Surrogate-model predictions

Formula  Theory  Remark  Ideal work of separation [J m-2]
V3B2 (110) (P4/mbm)/Nd2O2Se (01-11) (P-3m1)  ML-r2SCAN+rVV10  this method failed a lab check: work of separation  2.12
ZrRu (110) (Pm-3m)/WSi2 (110) (I4/mmm)  ML-r2SCAN+rVV10  -  4.21
Ir (111) (Fm-3m)/GaF3 (01-12) (R-3c)  ML-r2SCAN+rVV10  this method failed a lab check: work of separation  0.68
Pm-3m Pd3Sn(111) on P-6m2 MoP(0001)  ML-r2SCAN+rVV10  -  3.91
Ti (10-11) (P63/mmc)/La2O2S (0001) (P-3m1)  ML-r2SCAN+rVV10  this method failed a lab check: work of separation  1.96
Pm-3m ThTe(100) on Cmcm YSi(001)  ML-r2SCAN+rVV10  -  2.4
Rb2S (111) (Fm-3m)/CdBr2 (0001) (P63mc) [4H polytype]  ML-r2SCAN+rVV10  -  0.19
PtGe2 (010) (Pnnm)/Ge (110) (Fd-3m)  ML-r2SCAN+rVV10  this method failed a lab check: work of separation  2.13